# Values estimated by a neural network

Formula  Functional  Remark  Density ρ [g/cm^3]
Ti13.6Al12.2Ta8.2O66 glass  ML-r2SCAN+rVV10  a learned potential made the glass  4.94
tungsten-germanium-selenium-sulfur glass (22 at.% W, 25 at.% Ge, 35 at.% Se and 18 at.% S)  ML-r2SCAN+rVV10  a learned potential made the glass  6.04
melt-quenched amorphous B0.52Al0.39Y0.09O1.21N0.2  ML-r2SCAN+rVV10  a learned potential made the glass  2.84
Hf13.2Zr9.1Al8.3Si7.2O43.5N18.7 glass  ML-r2SCAN+rVV10  a learned potential made the glass  6.25